Surrogate-model predictions

ML-estimated r2SCAN+rVV10 gives a gold(100) [Fm3̄m]/ruthenium monosilicide (100) [P2₁3] junction (remark: this method failed a lab check: work of separation) a work of interfacial separation of 2.71 J m⁻².
ML-estimated r2SCAN+rVV10 predicts that a terbium arsenide (100) [Fm3̄m]/nickel monoboride (010) [Cmcm] junction has a work of interfacial separation of 1.81 J m⁻².
ML-estimated r2SCAN+rVV10 gives a LuIr₂(110) [Fd3̄m]/calcium titanate (001) [Pnma] junction (remark: this method failed a lab check: work of separation) a work of interfacial separation of 2.44 J m⁻².
ML-estimated r2SCAN+rVV10 predicts that a Cu₃Sn(001) [Pmmn]/strontium metaniobate (101) [P2₁/c] junction (remark: this method failed a lab check: work of separation) has a work of interfacial separation of 0.76 J m⁻².
ML-estimated r2SCAN+rVV10 predicts that a tantalum monoboride (010) [Cmcm]/tungsten carbide (101̄0) [P6̄m2] junction has a work of interfacial separation of 5.73 J m⁻².
ML-estimated r2SCAN+rVV10 predicts that an yttrium scandate (100) [Pnma]/Si₃Ge(112) [P4̄m2] [diamond structure (110)] junction has a work of interfacial separation of 1.9 J m⁻².
ML-estimated r2SCAN+rVV10 gives a Cu₃Sn(001) [Pmmn]/AlInN₂(110) [Pmc2₁] [wurtzite (10-10)] junction (remark: this method failed a lab check: work of separation) a work of interfacial separation of 1.66 J m⁻².
ML-estimated r2SCAN+rVV10 gives a germanium monosulfide (100) [Pnma]/magnesium boron nitride (101̄2) [P6₃/mmc] junction a work of interfacial separation of 1.52 J m⁻².
ML-estimated r2SCAN+rVV10 predicts that the strontium(001)–lithium metasilicate (100) interface (remark: this method failed a lab check: a work of adhesion's change between two substrates) has a work of separation (WoS) of 0.34 J m⁻².
ML-estimated r2SCAN+rVV10 predicts that a NdCd(110) [Pm3̄m]/iridium monosilicide (010) [Pnma] junction has a work of interfacial separation of 3.1 J m⁻².
ML-estimated r2SCAN+rVV10 predicts that P-3m1 Hf2N2S(0001) on F-43m AlSb(110) has a work of interfacial separation of 0.62 J m⁻².
ML-estimated r2SCAN+rVV10 gives Pm-3m LaZn(110) on Pm-3n Nb3Te(110) a work of interfacial separation of 3.2 J m⁻².
ML-estimated r2SCAN+rVV10 gives a Zr₂Ni(211) [I4/mcm]/lanthanum monotelluride (100) [Fm3̄m] junction a work of interfacial separation of 1.77 J m⁻².
ML-estimated r2SCAN+rVV10 predicts that a TbMg(100) [Pm3̄m]/titanium monosilicide (001) [Pnma] junction has a work of interfacial separation of 2.63 J m⁻².
ML-estimated r2SCAN+rVV10 gives P63/mmc YCuO2(11-20) on Fd-3m ZnGa2O4(100) a work of interfacial separation of 1.92 J m⁻².
ML-estimated r2SCAN+rVV10 gives a molybdenum trioxide (100) [Pnma]/tungsten trioxide (001) [P4/nmm] junction a work of interfacial separation of 0.33 J m⁻².